Surrogate-model predictions

Crystal  Symmetry  Case  Functional  Migration barrier [eV]
rock-salt MgO  Fm-3m, cubic  Sb hopping between interstitial positions, 3+ charge state  ML-predicted DFT-r2SCAN  2.18
Si2N2O  Cmc21  Cd migration by the interstitial mechanism, orthorhombic, charge +2  ML-estimated DFT-HSE06  0.69
bulk 2H-WSe2  P6_3/mmc, hexagonal  Sb hopping between interstitial positions, 3+ charge state  ML-predicted DFT-HSE06  1.57
ZrO2  P21/c  Fe migration by the interstitial mechanism, monoclinic, charge +2  estimated DFT-HSE06  3.18
Y2O3  Ia-3  Cl migration by the vacancy mechanism, bixbyite, on O's site, paired with a vacancy of O, charge +1  estimated DFT-HSE06  2.83
BN  P63/mmc  Cl migration by the vacancy mechanism, hexagonal, on N's site, paired with a vacancy of N, charge -1  ML-DFT-r2SCAN  5.78
3C-SiC  F-43m, cubic  vacancy-mediated K diffusion on the C sublattice, 2- charge state  ML-estimated DFT-HSE06  4.46
ordered zinc-blende GaInAs2  P-4m2, tetragonal  H hopping between interstitial positions, 1- charge state  ML-DFT-HSE06  0.87
Sc2O3  Ia-3  F migration by the interstitial mechanism, bixbyite, charge -1  estimated DFT-r2SCAN  1.78
fluorite-type CoSi2  Fm-3m, cubic  vacancy-mediated Al diffusion on the Si sublattice  surrogate DFT-r2SCAN  1.95
polar orthorhombic HfO2  Pca2_1, orthorhombic  N hopping between interstitial positions, 1- charge state  estimated DFT-r2SCAN  0.89
bulk 2H-WS2  P6_3/mmc, hexagonal  Ge hopping between interstitial positions, 1+ charge state  estimated DFT-r2SCAN  1.14